Estimated by a model fitted to DFT

{"compound": "Pnma PtGe(001) on top of Pm-3m YMg(100)", "method": "surrogate r2SCAN+rVV10", "separation work [J/m2]": 3.46}
{"compound": "Pm-3m PaIr3(100) on F-43m CdTe(100)", "method": "surrogate r2SCAN+rVV10", "remark": "this method failed a lab check: work of separation", "separation work [J/m2]": 2.29}